Estimates for ideal, clean interfaces

Compound; Method; Remark; Result
P6/mmm YCo₅(11-21)/Fd-3m Ge(100) interface; ML-r2SCAN+rVV10; this method failed a lab check: work of separation; work of interfacial separation 2.82 J/m²
Rh(001) coating on IrSi(011); ML-r2SCAN+rVV10; this method has passed no lab check, and failed one on pairs that react; work of separation (WoS) 4.23 J/m²
R-3m Bi₂Se₃(0001)/I4/mcm KInTe₂(100) interface; ML-r2SCAN+rVV10; -; work of interfacial separation 0.23 J/m²
Pbcn V₂C(010)/P-3m1 Ta₂C(10-10) interface; ML-r2SCAN+rVV10; -; work of interfacial separation 5.87 J/m²